| Compound | Functional | Remark | Work of separation per unit area [J m-2] |
|---|---|---|---|
| P2/c InTaO4(010) covered by Fm-3m Rh2P(110) | ML-r2SCAN+rVV10 | this method failed a lab check | 1.36 |
| F-43m BSb(110) covered by P21/m Ir4Si5(001) | ML-r2SCAN+rVV10 | this method failed a lab check | 2.06 |
| P-3m1 TiSe2(0001) covered by Pm-3m Sr3SnO(110) | ML-r2SCAN+rVV10 | this method failed a lab check | 1.26 |
| Pm-3m MgAu(110) covered by Fm-3m KF(100) | ML-r2SCAN+rVV10 | this method failed a lab check | 0.59 |
| P6/mmm LaGa2(0001) covered by Fm-3m Co2MnSi(111), coincidence cell 3 | ML-r2SCAN+rVV10 | this method failed a lab check | 3.65 |
| R-3m PdCoO2(0001) on Pnma SrTa2O6(001) | ML-r2SCAN+rVV10 | this method failed a lab check | 1.84 |
| P63/mmc Ta2AlC(0001) covered by Fm-3m CaS(100) | ML-r2SCAN+rVV10 | this method failed a lab check | 1.72 |
| Pnma PtSi(101) covered by Imm2 Cu2SnTe3(010) | ML-r2SCAN+rVV10 | this method failed a lab check | 1.21 |
| P3121 GeO2(10-10) covered by Fm-3m CaTe(100) | ML-r2SCAN+rVV10 | this method failed a lab check | 1.38 |
| Pnma SrH2(100) covered by C2/c BiVO4(010) | ML-r2SCAN+rVV10 | this method failed a lab check | 1.38 |
| Fd-3m Si(100) covered by Fm-3m LaMg3(111) | ML-r2SCAN+rVV10 | this method failed a lab check | 2.41 |
| Fm-3m BaO(100) covered by Fm-3m Ni(111) | ML-r2SCAN+rVV10 | this method failed a lab check | 0.97 |
| Pcca BiGaO3(001) covered by F-43m ZnTe(110) | ML-r2SCAN+rVV10 | this method failed a lab check | 0.58 |
| Fd-3m Si(100) covered by Pm-3m Na3OCl(100), coincidence cell 4 | ML-r2SCAN+rVV10 | this method failed a lab check | 1.91 |
| I4/m Ba2CaWO6(101) covered by P21/c MoO2(100), coincidence cell 3 | ML-r2SCAN+rVV10 | this method failed a lab check | 1.10 |
| Pmn21 AgCd2GaS4(110) covered by Fm-3m Rh(110) | ML-r2SCAN+rVV10 | this method failed a lab check | 2.11 |
| Fm-3m CsF(110) covered by Fm-3m K2Te(111) | ML-r2SCAN+rVV10 | this method failed a lab check | 0.38 |
| Pnma TiSi(210) covered by P-4m2 AlGaAs2(112) [zincblende (110)] | ML-r2SCAN+rVV10 | this method failed a lab check | 1.46 |
| P4/mmm SrNb4O6(001) covered by Pm-3m Rb3AuO(100) | ML-r2SCAN+rVV10 | this method failed a lab check | 1.41 |
| I4mm BaSrTi2O6(110) [perovskite (100)] covered by Fm-3m ScAs(100) | ML-r2SCAN+rVV10 | this method failed a lab check | 1.53 |
| I4mm BaSrTi2O6(110) [perovskite (100)] covered by F-43m CdSe(110) | ML-r2SCAN+rVV10 | this method failed a lab check | 0.60 |
| Fd-3m MgSc2S4(100) on I-42d CaGeN2(001) | ML-r2SCAN+rVV10 | this method failed a lab check | 2.16 |
| I-42d CdGeAs2(100) covered by Fm-3m ZrN(100) | ML-r2SCAN+rVV10 | this method failed a lab check | 1.39 |
| F-43m AlSb(110) covered by I4/mcm Ir3Si(001) | ML-r2SCAN+rVV10 | this method failed a lab check | 3.24 |
| P63mc GaN(0001)A on Pnma SrCaGe(001) | ML-r2SCAN+rVV10 | this method failed a lab check | 2.12 |
| F-43m InSb(110) covered by P4132 Ta3Al2C(100) | ML-r2SCAN+rVV10 | this method failed a lab check | 1.95 |
| I-42d CuGaS2(110) covered by Fm-3m Ag(100) | ML-r2SCAN+rVV10 | this method failed a lab check | 1.01 |
| R-3m KYS2(10-14) covered by Fm-3m Pt(100) | ML-r2SCAN+rVV10 | this method failed a lab check | 1.81 |
| P-3m1 SrZn2P2(0001) covered by Fm-3m Rh2P(100) | ML-r2SCAN+rVV10 | this method failed a lab check | 2.95 |
| Pnma SrCaGe(001) covered by Cmcm NbB(111) | ML-r2SCAN+rVV10 | this method failed a lab check | 1.88 |
| Fm-3m LiCl(100) on P4/nmm LaSF(001) | ML-r2SCAN+rVV10 | this method failed a lab check | 0.52 |
| P-3m1 TiSe2(0001) on F-43m GaAs(110) | ML-r2SCAN+rVV10 | this method failed a lab check | 0.25 |